A fitted model's guesses for known or invented materials.

Calculations on Pd replacing Ag in orthorhombic Ag3AsSe4 (Pmn21, #31) with an ML model of the study of a defect (r²SCAN+rVV10, against HSE06's band edges) (remark: further charges may be stable) yield a defect formation energy at mid-gap under the most favorable growth conditions of 0.95 eV.